Estimated by a model fitted to DFT

- β-Ga2O3 (C2/m), nearest-neighbor pair of a Na atom at an interstitial site and P in place of one O atom: estimated HSE06 binding energy (positive if they attract) (between neutral defects) 2.12 eV
- HfZrO4 (Pc), Br_O-N_i complex, an ordered alloy: ML-HSE06 binding energy with pair and constituents neutral 2.92 eV
- α-Al2O3, complex of a Br_O substitution and Fe substituting for Al: ML-estimated HSE06 binding energy of the neutral pair 4.66 eV
- wurtzite AlN, Ga on N's site next to interstitial C: estimated HSE06 binding energy (positive if they attract) (Fermi level at mid-gap) 2.17 eV
- tungstenite (WS2) (P63/mmc), one Cd atom in place of a host W atom next to a single Ti atom replacing W: surrogate HSE06 pair binding energy (Cd_W(-2) + Ti_W(-1) → Cd_W–Ti_W(-3)) -0.64 eV
- β-Si3N4 (P63/m), Sn_Si substitutional defect next to the As-on-N substitution: surrogate HSE06 pair binding energy at total charge 0 0.09 eV
- CaF2 (Fm-3m), Mg_Ca-Mn_i complex: ML-predicted HSE06 binding energy (positive if they attract) (Mg_Ca(0) + Mn_i(-1) → Mg_Ca–Mn_i(-1)) 0.6 eV
- crystalline InGaZnO4, with Ga and Zn ordered in rows, Ge_Ga-Sn_In pair: ML-predicted HSE06 Fermi-level-dependent binding energy at the conduction band's bottom -0.36 eV